Learned estimates of DFT results for materials that may not exist (not simulated directly).

ML-r²SCAN run on WMn2Al4 [Immm], (105) surface finished: work function φ = 4.5 eV
ML-r2SCAN+U run on trigonal ScNiKF₆ [P3̄1c] finished: effective mass of electrons = 45 m_0
ML-r²SCAN run on Lu6NbTe2 [P-62m] finished: E_form = -0.6 eV atom⁻¹
ML-r²SCAN run on TmEu3In8 [R3m] finished: resistivity ρ at 300 K = 36 uOhm cm
ML-r²SCAN run on Rb2Sn2O5 [C2/c] finished: E_form = -1.8 eV atom⁻¹
ML-HSE06+SOC run on Al₀.₆₈₇₅Ga₀.₃₁₂₅P₀.₆₂₅Sb₀.₃₇₅/Al₀.₈₇₅In₀.₁₂₅P interface (substrate: GaP(001)) (remark: this method failed a lab check) finished: ΔEv (Al₀.₆₈₇₅Ga₀.₃₁₂₅P₀.₆₂₅Sb₀.₃₇₅ relative to In₀.₁₂₅Al₀.₈₇₅P) = 1.3 eV
ML-r²SCAN run on tetragonal GaZnMg₁₄ [P4/mmm] finished: bare plasma frequency ωpl = 6.9 eV
ML-r2SCAN+rVV10 run on AuSc3Te3 [P63/m], (12-30) surface finished: work function φ = 4.0 eV
ML-r²SCAN run on CoTa on amorphous ZrO2 with 2 O/nm² between them (remark: a learned potential made the glass; this method failed a lab check) finished: EWF = 4.0 eV
ML-r2SCAN+rVV10 run on cubic YZn(111) on hexagonal Mg(101̄0) (remark: this method failed a lab check) finished: ideal work of separation = 2.0 J m-2
ML-r2SCAN+U run on Ca4PuMn4CoO14 [Cmmm] finished: shear modulus = 78 GPa
ML-r2SCAN+rVV10 run on orthorhombic Cu₅NbGeS₆ [Pnma], (001) surface plane, from the bulk band edges finished: ionization potential (IP) = 5.3 eV
ML-r2SCAN with hybrid band edges run on amorphous Zr₀.₈Ba₀.₂O₁.₈/1L-MoSe₂ interface (remark: a learned potential made the glass; this method failed a lab check) finished: ΔEc (Zr₀.₈Ba₀.₂O₁.₈ relative to MoSe₂) = 2.4 eV
ML-r2SCAN+rVV10 run on KBiMgTe3 [P21/m] finished: estimated VBM–CBM gap = 1.7 eV
ML-HSE run on orthorhombic Ga₄SbAsP₂ [Pna2₁] finished: estimated VBM–CBM gap = 1.6 eV
an ML model of a dielectric-dependent hybrid+SOC run on SrTiO₃/Bi₀.₅La₀.₅InO₃ interface (substrate: BaZrO₃(001)) (remark: this method failed a lab check) finished: ΔEc (La₀.₅Bi₀.₅InO₃ relative to SrTiO₃) = 1.0 eV
ML-r2SCAN with hybrid band edges run on amorphous Hf0.8Si0.2O2 on monolayer MoTe2 (remark: a learned potential made the glass; this method failed a lab check) finished: ΔEc (Hf₀.₈Si₀.₂O₂ relative to MoTe₂) = 1.8 eV
ML-r²SCAN run on tetragonal Sc₅Al₁₈In₁₅Ge₆Pd₄Pt₁₂ [P4/nmm] finished: shear modulus = 47 GPa
ML-HSE06+SOC run on Zn0.625Cd0.375Se/Si on Zn0.625Cd0.375Se(001) (remark: this method failed a lab check) finished: ΔEc (Si relative to Zn₀.₆₂₅Cd₀.₃₇₅Se) = -0.4 eV
ML-DD-RSH-CAM run on tetragonal NbGaSr₂O₆ [I4/m], vacancy on the O sublattice (remark: further charges may be stable) finished: (−/0) level relative to the valence band maximum = 4.9 eV
ML-r²SCAN run on largely disordered NiTa on amorphous ZrO₂, interfacial oxygen 7 nm⁻² (remark: a learned potential made the glass) finished: rigid work of separation = 3.1 J m-2
ML-GGA-PBEsol run on cubic Ir₂Ga₃Y₃O₁₂ [Ia3̄d] finished: shear modulus = 67 GPa
ML-r²SCAN run on C23H38N2O [C2] finished: total (electronic + ionic) dielectric constant = 3.6
ML-HSE run on triclinic La₆ZnCa₂O₁₂ [P1̄] finished: high-frequency dielectric constant = 3.9
ML-r²SCAN run on tetragonal ZnRh₅Mg₂B₂ [P4/mbm], (211) surface plane finished: work function φ = 4.4 eV
ML-r²SCAN run on cubic AlCuRhTi [F4̄3m] finished: E_form = -0.7 eV atom⁻¹
ML-r2SCAN+rVV10 with HSE06 band edges run on monoclinic TaTe₂(201̄)/tetragonal InGaSb₂(001) [zincblende (100)] (remark: this method failed a lab check) finished: electron barrier height = 0.4 eV
ML-HSE run on trigonal Sc₂SbBr₂ [P3̄m1] finished: estimated VBM–CBM gap = 0.0 eV
ML-r2SCAN+rVV10 with HSE06 band edges run on monoclinic CsTeSe₃ [P2₁/c], N atom occupying a Se lattice site, Δμ at the growth limit of lowest defect ΔHf (remark: further charges may be stable) finished: defect formation energy at mid-gap = 3.1 eV
ML-HSE run on NaAc(SeO4)2 [C2/m] finished: high-frequency dielectric constant = 2.6
ML-r2SCAN+rVV10 run on a-Ta₀.₄₄Al₀.₄₂Zr₀.₁₄O₀.₆₃₆N₀.₉₁₆ (remark: a learned potential made the glass) finished: ρ = 6.8 g cm⁻³
ML-r2SCAN+rVV10 with HSE06 band edges run on trigonal AlPO₄(101̄0)/orthorhombic GeSe(100) finished: ΔEv (AlPO₄ relative to GeSe) = -5.7 eV